Estimated by a model fitted to DFT

Crystal  System  Method  Association energy for (B(Ga)–Na(i))⁺¹ formed from B(Ga)⁰ + Na(i)⁺¹ (> 0 is attractive) [eV]
gallium(III) arsenide  (Na(i)–B(Ga)) defect complex  ML-estimated DFT-HSE06  -0.09